Compound & Symmetry & Functional & Remark & Result \\
\hline
MnVIr$_4$ (111) & C2/m, monoclinic & ML-RPBE & - & ΔE_OOH* (RPBE) 2.73 eV \\
Au$_2$Bi/diamond(001) & - & ML-r²SCAN with HSE06 band edges & this method failed a lab check & Schottky barrier height for electrons 4.36 eV \\